Neural-network predictions (not calculations).

Q: What does ML-r2SCAN+rVV10 with HSE06 band edges give for a Ti(10-11) contact to 1L-GaTe (remark: this method failed a lab check)?
A: The electron barrier is 0.97 eV.

Q: What does ML-r2SCAN+rVV10 with HSE06 band edges give for a VTe2 contact to 1L-PbI2 (remark: this method failed a lab check)?
A: The electron barrier is 0.61 eV.

Q: What does ML-r2SCAN+rVV10 with HSE06 band edges give for monolayer WSSe (S side down) on Sn(101) (remark: this method failed a lab check)?
A: The electron barrier is 0.53 eV.

Q: What does ML-r2SCAN+rVV10 with HSE06 band edges give for an IrO2(110) contact to 1L-WSi2N4 (remark: this method failed a lab check)?
A: The electron barrier is 2.16 eV.

Task: estimate the ML-r2SCAN+rVV10 with HSE06 band edges result for a Tl(10-10) contact to 1L-HfSe2 (remark: this method failed a lab check).
Answer: electron barrier 0.18 eV

Task: estimate the ML-r2SCAN+rVV10 with HSE06 band edges result for a Nb2CS2 contact to 1L-WS2 (remark: this method failed a lab check).
Answer: electron barrier 1.76 eV

Q: What does ML-r2SCAN+rVV10 with HSE06 band edges give for a TiN(110) contact to 1L-SnS (remark: this method failed a lab check)?
A: The electron barrier is 1.05 eV.

Q: What does ML-r2SCAN+rVV10 with HSE06 band edges give for monolayer TiS3 on Ir(111) (remark: this method failed a lab check)?
A: The electron barrier is 0.16 eV.

Q: What does ML-r2SCAN+rVV10 with HSE06 band edges give for monolayer arsenene on NiAl(110) (remark: this method failed a lab check)?
A: The electron barrier is 0.66 eV.

Task: estimate the ML-r2SCAN+rVV10 with HSE06 band edges result for monolayer ZrS3 on Ru(0001) (remark: this method failed a lab check).
Answer: electron barrier 0.19 eV

Q: What does ML-r2SCAN+rVV10 with HSE06 band edges give for a Cu(100) contact to 1L-ZrS3 (remark: this method failed a lab check)?
A: The electron barrier is 0.25 eV.

Task: estimate the ML-r2SCAN+rVV10 with HSE06 band edges result for a Cu(110) contact to 1L-GaS (remark: this method failed a lab check).
Answer: electron barrier 0.51 eV